Estimates for ideal, clean interfaces

surrogate r2SCAN+rVV10 run on film of cubic SrHg (110) on hexagonal Pm (0001) finished: W_sep = 1.56 J/m^2
surrogate r2SCAN+rVV10 run on film of α-Ti3SiC2 (0001) on α-Ti3AlC2 (0001) finished: W_sep = 5.87 J/m^2
surrogate r2SCAN+rVV10 run on Pm-3m SrTl(110) on Pnma SrY2O4(001) (remark: this method failed a lab check: work of separation) finished: W_sep = 1 J/m^2
surrogate r2SCAN+rVV10 run on film of hexagonal Nb2AlC (0001) on rhombohedral LaAlO3 (01-12) (remark: this method failed a lab check: work of separation) finished: W_sep = 1.73 J/m^2
surrogate r2SCAN+rVV10 run on Pm-3m CoAl(110) on P-43m Cu3NbSe4(110) (remark: this method failed a lab check: work of separation) finished: W_sep = 1.38 J/m^2
surrogate r2SCAN+rVV10 run on film of cubic Co2MnSi (110) on tetragonal SnO2 (100) (remark: this method failed a lab check: work of separation) finished: W_sep = 2.03 J/m^2
surrogate r2SCAN+rVV10 run on film of orthorhombic Ag3PS4 (100) on scheelite-type ZrGeO4 (112) finished: W_sep = 0.78 J/m^2
surrogate r2SCAN+rVV10 run on film of rhombohedral LaCuO3 (01-12) on cubic HfRu (110) finished: W_sep = 6.39 J/m^2
surrogate r2SCAN+rVV10 run on film of cubic ZrRh3 (111) on delafossite PtCoO2 (0001) finished: W_sep = 6.15 J/m^2
surrogate r2SCAN+rVV10 run on film of MAX-phase Zr2InN (0001) on tetragonal AgAlS2 (101) (remark: this method failed a lab check: work of separation) finished: W_sep = 2.7 J/m^2
surrogate r2SCAN+rVV10 run on film of CsCl-type NdHg (110) on hexagonal LaCu2 (10-11) finished: W_sep = 1.93 J/m^2
surrogate r2SCAN+rVV10 run on film of antifluorite Ir2P (110) on tetragonal Ga2Te5 (101) (remark: this method failed a lab check: work of separation) finished: W_sep = 1.73 J/m^2
surrogate r2SCAN+rVV10 run on film of cementite-type Cr3C (010) on SnSe (010) [Cmcm] (remark: this method failed a lab check: work of separation) finished: W_sep = 2.57 J/m^2
surrogate r2SCAN+rVV10 run on film of rhombohedral LiPb (11-20) on α-CdP2 (100) (remark: this method failed a lab check: work of separation) finished: W_sep = 0.9 J/m^2
surrogate r2SCAN+rVV10 run on film of Cu3Au-type PaIr3 (111) on cubic YP (100) finished: W_sep = 2.36 J/m^2
surrogate r2SCAN+rVV10 run on Fm-3m Ni(100) on Pnna BiNbO4(010) (remark: this method failed a lab check: work of separation) finished: W_sep = 0.73 J/m^2
surrogate r2SCAN+rVV10 run on F-43m CuCl(110) on R-3c GaF3(01-12) finished: W_sep = 0.49 J/m^2
surrogate r2SCAN+rVV10 run on film of tetragonal LaCuOSe (102) on cubic BaZrO3 (100) finished: W_sep = 0.95 J/m^2
surrogate r2SCAN+rVV10 run on film of D03 Fe3Si (111) on L12 ScRh3 (111) finished: W_sep = 4.08 J/m^2
surrogate r2SCAN+rVV10 run on film of zircon-type CaCrO4 (110) on orthorhombic Ag2SeO4 (001) finished: W_sep = 0.9 J/m^2
surrogate r2SCAN+rVV10 run on P63/mmc Hf2S(0001) on P42/mnm TiO2(110) (remark: this method failed a lab check: work of separation) finished: W_sep = 3.63 J/m^2
surrogate r2SCAN+rVV10 run on film of tetragonal Zr2Ni (211) on trigonal Nd2O2Se (0001) (remark: this method failed a lab check: work of separation) finished: W_sep = 1.96 J/m^2
surrogate r2SCAN+rVV10 run on Sb (0001)/KTaO3 (110) interface (remark: this method failed a lab check: a work of adhesion's change between two substrates) finished: W_sep = 0.29 J/m^2
surrogate r2SCAN+rVV10 run on Pm-3m PrB6(111) on Fm-3m SrS(100) (remark: this method failed a lab check: work of separation) finished: W_sep = 0.53 J/m^2